Properties predicted by machine learning for real and hypothetical materials (not first-principles results)

We ran ML-r2SCAN with HSE06 band edges on the point defect Vac_Sr in Sr6YMg2Ta5O22 (No. 173) (under the most favorable growth conditions for the defect) (remark: further charges may be stable) and found that its formation energy with the Fermi level at midgap is 0.7 eV.
We ran ML-r2SCAN with HSE06 band edges on the point defect H_i in Cu3VSe4 (No. 215) (under the most favorable growth conditions for the defect) (remark: further charges may be stable) and found that its formation energy with the Fermi level at midgap is 1.8 eV.
We ran an ML model of the study of a defect (r2SCAN+rVV10, against HSE06's band edges) on the point defect H_i in Ga7AlAs8 (No. 216) (remark: further charges may be stable) and found that its defect formation enthalpy at mid-gap EF under the growth conditions most favourable to the defect is 2.2 eV.
We ran an ML model of the study of a defect (r2SCAN, against HSE06's band edges) on Si on V's site in CuVMg3 (R-3) (remark: further charges may be stable) and found that its defect formation enthalpy at mid-gap EF under the growth conditions most favourable to the defect is 0.9 eV.
We ran ML-r2SCAN with HSE06 band edges on Bi on Se's site in Cs3Sc2BiMo3Se15 (Pmna) (in the growth that favours it most) (remark: further charges may be stable) and found that its formation energy with the Fermi level at midgap is 1.7 eV.
We ran an ML model of the study of a defect (r2SCAN+rVV10, against HSE06's band edges, with one trapped carrier's self-interaction removed) on S on Cl's site in Ba6RhP2Cl3 (C2/m) (remark: further charges may be stable) and found that its defect formation enthalpy at mid-gap EF under the growth conditions most favourable to the defect is 0.5 eV.
When the point defect B_C in CO2 (No. 136) is calculated with an ML model of the study of a defect (r2SCAN+rVV10, against HSE06's band edges) (remark: further charges may be stable), the defect formation enthalpy at mid-gap EF under the growth conditions most favourable to the defect is 3.1 eV.
We ran ML-r2SCAN with HSE06 band edges on the point defect I_O in YCuO2 (No. 194) (under the most favorable growth conditions for the defect) (remark: further charges may be stable) and found that its formation energy with the Fermi level at midgap is 3.5 eV.